Surrogate-model predictions

Compound; Functional; Remark; Result
CuZn(110) on Ta2O5(100) (B-type pentoxide structure); ML-r2SCAN+rVV10; this method failed a lab check: a work of adhesion's change between two substrates; separation work 0.75 J m-2
Pnma cobalt monoboride (210) with a P6₃/mcm Zr₅Al₃C(10-10) overlayer; ML-r2SCAN+rVV10; -; ideal work of separation (W_sep) 3.7 J m-2
R3m germanium telluride (11-20) with a Pnma gadolinium orthogallate (100) overlayer; ML-r2SCAN+rVV10; -; ideal work of separation (W_sep) 0.52 J m-2
iron(110) deposited on orthorhombic perovskite-type calcium zirconate (001); ML-r2SCAN+rVV10; this method failed a lab check: a work of adhesion's change between two substrates; separation work 1.66 J m-2
P6₃/mmc zirconium(10-10) with a Pnma chrome carbide (001) overlayer; ML-r2SCAN+rVV10; -; ideal work of separation (W_sep) 4.27 J m-2
P-3m1 zirconium disulfide (0001) with an I-42m Cu₂CdSnTe₄(101) overlayer; ML-r2SCAN+rVV10; -; ideal work of separation (W_sep) 0.25 J m-2
Fm-3m cobalt(111) with a Pm-3m MgPd(111) overlayer; ML-r2SCAN+rVV10; -; ideal work of separation (W_sep) 2.79 J m-2
I4₁/a strontium molybdate (001) with a Pnma cobalt monoboride (210) overlayer; ML-r2SCAN+rVV10; this method failed a lab check: work of separation; ideal work of separation (W_sep) 0.75 J m-2
P-6m2 MoP(0001) on P42/mnm CoGa3(111); ML-r2SCAN+rVV10; -; ideal work of separation (W_sep) 4.2 J m-2
Fm-3m rhodium(111) with a Fd-3m MgCu₂(111) overlayer; ML-r2SCAN+rVV10; -; ideal work of separation (W_sep) 4 J m-2
Cmcm HfSi2(021) on R-3c GaF3(01-12); ML-r2SCAN+rVV10; this method failed a lab check: work of separation; ideal work of separation (W_sep) 0.64 J m-2
R-3m HgIn(10-14) with an I4/mcm Pt₃Ge(101) overlayer; ML-r2SCAN+rVV10; -; ideal work of separation (W_sep) 2.21 J m-2
Pm-3m BaNbO3(100) on C2/m Hf2Te(100); ML-r2SCAN+rVV10; -; ideal work of separation (W_sep) 1.54 J m-2
Cmcm CaAg(111) with a Fm-3m copper(110) overlayer; ML-r2SCAN+rVV10; -; ideal work of separation (W_sep) 2.22 J m-2
I4/mcm TiSb2(110) on P4/mmm MnPt(101); ML-r2SCAN+rVV10; -; ideal work of separation (W_sep) 2.65 J m-2
I4/mmm Pa(110) on P63/mmc Hf2S(0001); ML-r2SCAN+rVV10; -; ideal work of separation (W_sep) 3.38 J m-2
P4₂/mnm germanium dioxide (101) with a P6₃/mmc PtSn(10-10) overlayer; ML-r2SCAN+rVV10; this method failed a lab check: work of separation; ideal work of separation (W_sep) 0.86 J m-2
Fm-3m Co2MnSn(100) on I-43m Li3NbO4(100); ML-r2SCAN+rVV10; this method failed a lab check: work of separation; ideal work of separation (W_sep) 1.91 J m-2
P4/mmm CoPt(001) on Pmmn Cu3Ge(100); ML-r2SCAN+rVV10; -; ideal work of separation (W_sep) 3.68 J m-2
R32 Ni3Se2(10-11) on R-3m KNdS2(10-14); ML-r2SCAN+rVV10; this method failed a lab check: work of separation; ideal work of separation (W_sep) 0.82 J m-2
Fm-3m cobalt(111) with a Fm-3m hafnium dodecaboride (100) overlayer; ML-r2SCAN+rVV10; -; ideal work of separation (W_sep) 4.74 J m-2
Fd-3m YNi₂(110) with a P4/mmm titanium aluminide (110) overlayer; ML-r2SCAN+rVV10; -; ideal work of separation (W_sep) 3.46 J m-2
R-3m boron suboxide (10-11) with a Pm-3m TiIr₃(100) overlayer; ML-r2SCAN+rVV10; this method failed a lab check: work of separation; ideal work of separation (W_sep) 4.11 J m-2
P-43m copper niobium sulfide (110) with a Pnma gadolinium scandate (100) overlayer; ML-r2SCAN+rVV10; -; ideal work of separation (W_sep) 1.18 J m-2
Fm-3m rubidium hexachlorostannate (111) with a R-3m nickel chloride (0001) overlayer; ML-r2SCAN+rVV10; -; ideal work of separation (W_sep) 0.23 J m-2
Im-3m lithium(110) with a Pbcn FeAl₃Si₂(110) overlayer; ML-r2SCAN+rVV10; -; ideal work of separation (W_sep) 1.76 J m-2
P4/mbm Nb₃Si₂(100) with a P4/mmm TaRu(110) overlayer; ML-r2SCAN+rVV10; -; ideal work of separation (W_sep) 4.62 J m-2
Fm-3m scandium monosulfide (100) with an I4/mcm Zr₂Ni(101) overlayer; ML-r2SCAN+rVV10; -; ideal work of separation (W_sep) 1.72 J m-2
Fm-3m SrS(100) on P-4m2 Si3Ge(210) [diamond structure (310)]; ML-r2SCAN+rVV10; -; ideal work of separation (W_sep) 0.68 J m-2
Cmcm zirconium monosilicide (111) with an I4/mmm Y₂BiO₂(103) overlayer; ML-r2SCAN+rVV10; -; ideal work of separation (W_sep) 1.43 J m-2
Fm-3m rhodium(100) with a Fm-3m titanium carbide (100) overlayer; ML-r2SCAN+rVV10; -; ideal work of separation (W_sep) 3.46 J m-2
I4/m digallium pentatelluride (101) with a R-3c LaCuO₃(11-20) overlayer; ML-r2SCAN+rVV10; this method failed a lab check: work of separation; ideal work of separation (W_sep) 1.12 J m-2